{"compound": "Cs2Th(LaO3)2", "space_group": "R-3m", "method": "ML-r²SCAN", "electron effective mass along c [m_e]": 1.08}
{"compound": "K2WO3S", "space_group": "R-3", "method": "ML-r²SCAN", "electron effective mass along c [m_e]": 4.3}